Neural-network predictions for materials that may not exist (not first-principles results):

Calculations on V2GaB (Cmcm) with ML-r2SCAN yield a lead of parallel spins over the best other order of -4 meV per magnetic atom.
Calculations on Sr3La2(SeO3)6 (R-3c) with ML-r2SCAN yield an electron mass (in the ab plane) of 4.0 m_e.
With ML-r2SCAN, we obtain for HgGa2Se4 (mercury gallium selenide) (P-42m) (for T = 300 K) a tunnelling percent of conductivity of 3.3.
With ML-r²SCAN + SOC, we obtain for KTl7Si2Te8 (C2/c) a conduction spin splitting of 0.0 meV.
Calculations on K2NaAlO3 (potassium sodium aluminum oxide) (Cmme) with ML-r²SCAN shifted to the HSE06 gap yield an estimated onset above band gap of 0.468 eV.
Calculations on CaBi2Te4 (calcium bismuth telluride) (Cmcm) with ML-r²SCAN+rVV10 shifted to the HSE06 gap yield a refractive index at long wavelengths of 4.22.
Calculations on Zn2Ge3Br6Cl9 (P-1) with ML-r²SCAN+U+rVV10 yield an elastic constant (C66) of 3.0 GPa.
With ML-r²SCAN+U, we obtain for MnO(SO4) (C2/c) a magnon bandwidth of 62 meV.